Surrogate-model predictions

| formula | method | remark | ideal work of separation (W_sep) [J/m²] |
|---|---|---|---|
| I4/mmm TiAl3(112) on Pm-3m Cu3Au(110) | surrogate r²SCAN+rVV10 | - | 2.88 |
| Fm-3m TaN(100) on Fm-3m Rb2S(110) | surrogate r²SCAN+rVV10 | this method failed a lab check: work of separation | 0.65 |
| Pm-3n Cr3Si(111) on P6/mmm TiB2(0001) | surrogate r²SCAN+rVV10 | - | 5.98 |
| Ti₂C(100)/NbIr₃(100) interface | surrogate r²SCAN+rVV10 | - | 4.83 |
| Pm-3n Mo3Ge(110) on Pbcn Mo2C(010) | surrogate r²SCAN+rVV10 | - | 5.35 |
| Nb₃Se₄(112̄0)/Ir₂P(111) interface | surrogate r²SCAN+rVV10 | - | 1.5 |
| ThTe(111)/PtIn₂(111) interface | surrogate r²SCAN+rVV10 | - | 2.19 |
| HfGe₂(010)/Zr₃Te(100) interface | surrogate r²SCAN+rVV10 | - | 2.75 |
| MoP(101̄0)/MgSe₂(100) interface | surrogate r²SCAN+rVV10 | this method failed a lab check: work of separation | 0.97 |
| NbP(101)/Na₂PtO₂(001) interface | surrogate r²SCAN+rVV10 | this method failed a lab check: work of separation | 0.85 |
| P-4m2 AlInAs2(100) [zincblende (110)] on I-43m Li3NbO4(110) | surrogate r²SCAN+rVV10 | - | 0.86 |
| Ge(100)/SrF₂(110) interface | surrogate r²SCAN+rVV10 | - | 0.47 |